Machine-learning estimates, not calculations

estimated HSE06 gives As on Si's site next to B on Si's site in α-quartz SiO2 in P3221 a complex binding energy (energy cost of separating the pair) for (As_Si-B_Si)⁰ from As_Si¹⁺ + B_Si¹⁻ of 1.44 eV.